## Ba2V2O7 [P2/m]
ML-DFT (r2SCAN) results
electronic permittivity by r2SCAN: 3.4

## SbAsSeS2 [P2_1/c]
ML-r²SCAN and r²SCAN+rVV10 results
electronic permittivity: 8

## CuGaTeS [Cc]
ML-hybrid DFT (HSE06) results
electronic permittivity: 8

## AgBS2 [C2]
ML-HSE06, on the structure from r²SCAN+rVV10 results
electronic permittivity in HSE06: 5.8

## MgCaS2 [R3m]
ML-r²SCANh results
electronic permittivity: 4.2

## Cs4Fe6S5 [P31m]
ML-hybrid DFT (HSE06) results
electronic permittivity: 6.7

## K2Pd3S4 [Fmmm]
ML-HSE06, on the structure from r²SCAN+rVV10 results
electronic permittivity in HSE06: 6.0

## Sr2CaB2P4 [C2/m]
ML-r²SCAN and r²SCAN+rVV10 results
electronic permittivity: 7.7